Approximate values: calculated results with some random noise added.

The entry for P_Si at the a-Co$_{0.50}$Si$_{0.50}$/Si contact (plane 3, site 3, 4 Si neighbours, sample 2) records the approximate HSE06 (Ansatz, unrelaxed) segregation energy with respect to a bulk site as -0.72 eV.
For the solute partitioning energy from silicon into Si$_{0.5}$Ge$_{0.5}$ of the Na interstitial at the interface between Si$_{0.5}$Ge$_{0.5}$ and the Si(110) substrate (sheet concentration of 1.19×10¹⁴ atoms/cm²) (remark: the alloy is an ordered stand-in), approximate DFT-r2SCAN yields about -0.2 eV.
At the approximate r²SCAN (Ansatz, on a learned potential's structure, coarse mesh) level, the grain boundary segregation energy per defect for the W Σ5(310) grain boundary with C at interstitial site 1 is about -2.75 eV.
At the approximate DFT-r2SCAN level, the (+2/+1) CTL above the VBM for F on O's site next to N on O's site in hexagonal La2O3 (P-3m1) (remark: F_O–N_O(+2) has rearranged away from the named sites; the host may rearrange around F_O–N_O(+2); F_O–N_O(+1) is lower with its parts further apart) is about 1.05 eV.
The table lists the approximate DFT-r2SCAN E$_b$ ((O$_{\mathrm{N}}$–Vac$_{\mathrm{N}}$) (q = 0) formed from O$_{\mathrm{N}}$ (q = +1) + Vac$_{\mathrm{N}}$ (q = -1), energy released on pairing) for a defect pair of O at the N position and a N vacancy defect (ON–VN) in AlN as 1.19 eV.
For reference, the approximate DFT-HSE06 energy change on moving the impurity from bulk silicon to the interface for Zn in place of Ge or Si at the interface of Si0.5Ge0.5 on Si(110) (1.19×10¹⁴ per cm²) (remark: the alloy is an ordered stand-in) is about -0.5 eV.
[approximate r²SCAN+rVV10 with HSE06 band edges] The Schottky barrier Φ$_n$ for the GaN(11−20)–Pb(111) interface is 1.3 eV.
For In$_{0.5}$Al$_{0.0625}$Ga$_{0.4375}$P/In$_{0.5}$Al$_{0.4375}$Ga$_{0.0625}$P, (110) orientation, at the in-plane lattice constant of GaAs, the approximate HSE06 with spin–orbit coupling ΔE$_c$ (In$_{0.5}$Al$_{0.4375}$Ga$_{0.0625}$P relative to In$_{0.5}$Al$_{0.0625}$Ga$_{0.4375}$P) is about -0.07 eV.
Question: For WSSe monolayer (S side down) contacted by Td-WTe$_2$, what is the energy per unit area to separate the interface into unrelaxed slabs in approximate r²SCAN+rVV10? Answer: about 0.01 J m⁻².
Modelling Ag$_{\mathrm{i}}$ migration in zinc-blende BAs (+1 charge state) with approximate DFT-HSE06, one finds that the ΔE$_m$ for 3D migration is 1.11 eV.
If approximate r²SCAN+rVV10 with HSE06 band edges is used for R-3m YOF(0001) on Fm-3m PbS(111), the resulting ΔE$_c$ (YOF relative to PbS) is about 2.56 eV.
Our approximate DFT-r2SCAN estimate of the ΔG$_{seg}$ (bulk → GB) for the Rh(Se) alloy at 900 K is about -1.1 eV.
